# Neural-network predictions for possibly hypothetical materials (not calculations)

We ran ML-r2SCAN meta-GGA on a neutral V vacancy in Nb4VO8 in P63/mmc (V-rich) and found that its formation energy E_f is 2.32 eV.
We ran ML-r2SCAN meta-GGA on a neutral Ca vacancy in Ba2Li6Ca3Cu6 in Fmm2 (Ca-rich) and found that its formation energy E_f is 1.43 eV.
When a neutral N vacancy in Mg3FeInN4 in P2/m (N-rich) is calculated with ML-r2SCAN meta-GGA, the formation energy E_f is 1.41 eV.
We ran ML-r2SCAN meta-GGA on a neutral indium vacancy in InAuLu in Pnma (indium-rich environment) and found that its formation energy E_f is 1.65 eV.
When a neutral Hf vacancy in HfO2 in Pbcn (Hf-rich) is calculated with ML-r2SCAN meta-GGA, the formation energy E_f is 16.49 eV.
We ran ML-r2SCAN meta-GGA on a neutral aluminum vacancy in AlCu2Pd6 in Fmmm (aluminum-rich environment) and found that its formation energy E_f is 3.69 eV.
When a neutral oxygen vacancy in WMoBi2Al2Se6O6 in Cmc21 (oxygen-rich environment) is calculated with ML-r2SCAN meta-GGA, the formation energy E_f is 4.85 eV.
We ran ML-r2SCAN+rVV10 on a neutral Ti vacancy in Zr2Ti3Al6Si6Sn5O36 in P1 (Ti-rich) and found that its formation energy E_f is 9.83 eV.
We ran ML-r2SCAN meta-GGA on a neutral dysprosium vacancy in Ni4DySi in Cmmm (dysprosium-rich environment) and found that its formation energy E_f is 4.55 eV.
When a neutral zirconium vacancy in MnZr2Si2 in P4/mbm (zirconium-rich environment) is calculated with ML-r2SCAN meta-GGA, the formation energy E_f is 3.92 eV.
We ran ML-HSE06 hybrid DFT on a neutral oxygen vacancy in CrAsO4 (chromium arsenate) in Cmcm (oxygen-rich environment) and found that its formation energy E_f is 2.40 eV.
When a neutral calcium vacancy in ZrBi2CaS6 in P21/m (calcium-rich environment) is calculated with ML-r2SCAN+rVV10, the formation energy E_f is 6.44 eV.